A fitted model's guesses for possibly hypothetical materials (not first-principles results):

- In0.1875Ga0.8125Sb/GaAs0.25Sb0.75 heterojunction on GaSb(001): ML-HSE06 + SOC (remark: this method failed a lab check) conduction band step from In0.1875Ga0.8125Sb to GaAs0.25Sb0.75 -0.20 eV
- Al0.3125Ga0.6875As/GaAs0.3125Sb0.6875 heterojunction on AlAs(001): ML-HSE06 + SOC (remark: this method failed a lab check) conduction band step from Al0.3125Ga0.6875As to GaAs0.3125Sb0.6875 -0.02 eV
- Al0.375Ga0.625As0.0625Sb0.9375/Ge on InP(001): ML-HSE06 + SOC (remark: this method failed a lab check) conduction band step from Al0.375Ga0.625As0.0625Sb0.9375 to Ge -0.68 eV
- In0.125Al0.875Sb/Al0.4375Ga0.5625Sb heterojunction on In0.875Ga0.125As(001): ML-HSE06 + SOC (remark: this method failed a lab check) conduction band step from In0.125Al0.875Sb to Al0.4375Ga0.5625Sb 0.04 eV
- In0.5625Ga0.4375As/In0.625Ga0.375As0.4375P0.5625 on Ge(110): ML-HSE06 + SOC (remark: this method failed a lab check) conduction band step from In0.5625Ga0.4375As to In0.625Ga0.375As0.4375P0.5625 0.20 eV
- In0.6875Ga0.3125P/In0.5Ga0.5As heterojunction on InP(001): ML-HSE06 + SOC (remark: this method failed a lab check) conduction band step from In0.6875Ga0.3125P to In0.5Ga0.5As -0.37 eV
- InAs/In0.375Al0.625As0.875Sb0.125 heterojunction on AlP0.0625Sb0.9375(001): ML-HSE06 + SOC (remark: this method failed a lab check) conduction band step from InAs to In0.375Al0.625As0.875Sb0.125 0.75 eV
- In0.4375Ga0.5625As/In0.5Ga0.5As0.9375P0.0625 heterojunction on GaSb(001): ML-HSE06 + SOC (remark: this method failed a lab check) conduction band step from In0.4375Ga0.5625As to In0.5Ga0.5As0.9375P0.0625 0.04 eV
- GaAs0.375P0.625/AlP heterojunction on GaAs(110): ML-HSE06 + SOC (remark: this method failed a lab check) conduction band step from GaAs0.375P0.625 to AlP -0.38 eV
- In0.625Ga0.375Sb/In0.0625Ga0.9375Sb on GaSb(001): ML-HSE06 + SOC (remark: this method failed a lab check) conduction band step from In0.625Ga0.375Sb to In0.0625Ga0.9375Sb 0.10 eV
- AlAs0.0625Sb0.9375/InAs0.4375P0.5625 heterojunction on GaSb(001): ML-HSE06 + SOC (remark: this method failed a lab check) conduction band step from AlAs0.0625Sb0.9375 to InAs0.4375P0.5625 -1.15 eV
- In0.8125Ga0.1875P/InAs heterojunction on GaAs0.0625Sb0.9375(001): ML-HSE06 + SOC (remark: this method failed a lab check) conduction band step from In0.8125Ga0.1875P to InAs -0.47 eV
- AlAs0.625Sb0.375/In0.1875Al0.0625Ga0.75As0.125Sb0.875 heterojunction on In0.5625Ga0.4375As(001): ML-HSE06 + SOC (remark: this method failed a lab check) conduction band step from AlAs0.625Sb0.375 to In0.1875Al0.0625Ga0.75As0.125Sb0.875 -0.05 eV
- Al0.6875Ga0.3125As/In0.5625Al0.0625Ga0.375As heterojunction on In0.25Al0.75As(001): ML-HSE06 + SOC (remark: this method failed a lab check) conduction band step from Al0.6875Ga0.3125As to In0.5625Al0.0625Ga0.375As -0.70 eV
- Zn0.1875Cd0.8125Se/InP heterojunction on In0.625Al0.375As(001): ML-HSE06 + SOC (remark: this method failed a lab check) conduction band step from Zn0.1875Cd0.8125Se to InP 0.22 eV
- In0.375Al0.625N/Al0.5625Ga0.4375N on ZnO(0001): ML-HSE06 + SOC (remark: this method failed a lab check) conduction band step from In0.375Al0.625N to Al0.5625Ga0.4375N 0.97 eV
- In0.5Ga0.5As0.5Sb0.5/AlSb heterojunction on AlSb(001): ML-HSE06 + SOC (remark: this method failed a lab check) conduction band step from In0.5Ga0.5As0.5Sb0.5 to AlSb 1.08 eV
- GaAs0.125Sb0.875/Sn heterojunction on Ge(001): ML-HSE06 + SOC (remark: this method failed a lab check) conduction band step from GaAs0.125Sb0.875 to Sn -0.22 eV
- Si0.65625Ge0.34375/Si0.46875Ge0.40625Sn0.125 heterojunction on Si0.5Ge0.5(001): ML-HSE06 + SOC (remark: this method failed a lab check) conduction band step from Si0.65625Ge0.34375 to Si0.46875Ge0.40625Sn0.125 0.14 eV
- In0.625Al0.0625Ga0.3125Sb/AlAs0.375Sb0.625 on GaSb(001): ML-HSE06 + SOC (remark: this method failed a lab check) conduction band step from In0.625Al0.0625Ga0.3125Sb to AlAs0.375Sb0.625 0.29 eV
- InAs0.9375P0.0625/In0.1875Al0.8125As0.1875Sb0.8125 heterojunction on In0.25Al0.75Sb(001): ML-HSE06 + SOC (remark: this method failed a lab check) conduction band step from InAs0.9375P0.0625 to In0.1875Al0.8125As0.1875Sb0.8125 1.36 eV
- In0.9375Ga0.0625As0.9375Sb0.0625/In0.6875Al0.3125As heterojunction on InAs(001): ML-HSE06 + SOC (remark: this method failed a lab check) conduction band step from In0.9375Ga0.0625As0.9375Sb0.0625 to In0.6875Al0.3125As 0.40 eV
- AlAs0.6875Sb0.3125/In0.4375Al0.375Ga0.1875As0.75Sb0.25 heterojunction on In0.75Ga0.25As0.9375Sb0.0625(001): ML-HSE06 + SOC (remark: this method failed a lab check) conduction band step from AlAs0.6875Sb0.3125 to In0.4375Al0.375Ga0.1875As0.75Sb0.25 -0.34 eV
- In0.1875Ga0.8125As0.6875Sb0.3125/AlAs0.4375P0.5625 heterojunction on InP(001): ML-HSE06 + SOC (remark: this method failed a lab check) conduction band step from In0.1875Ga0.8125As0.6875Sb0.3125 to AlAs0.4375P0.5625 0.12 eV